Surrogate-model predictions:

When an IrV electrode on SiO2 is calculated with ML-r²SCAN (remark: a learned potential made the glass; this method failed a lab check), the effective workfunction Φ_eff is 4.3 eV. When a crystalline IrRu electrode on Al2O3, interfacial oxygen 2 nm⁻² is calculated with ML-r²SCAN (remark: a learned potential made the glass; this method failed a lab check), the effective workfunction Φ_eff is 5.3 eV. When an Au3Pt electrode on ZrO2 is calculated with ML-r²SCAN (remark: a learned potential made the glass; this method failed a lab check), the effective workfunction Φ_eff is 5.0 eV. We ran ML-r²SCAN on crystalline La3YN4 on amorphous ZrO2 (remark: a learned potential made the glass; this method failed a lab check) and found that its effective workfunction Φ_eff is 3.7 eV.